Values estimated by a neural network (not first-principles results)

ML-r2SCAN predicts that orthorhombic Hf4GePbO10 (space group Cmc2_1, No. 36) (remark: without LO-TO splitting) has an ω_max(Γ) of 801 cm-1.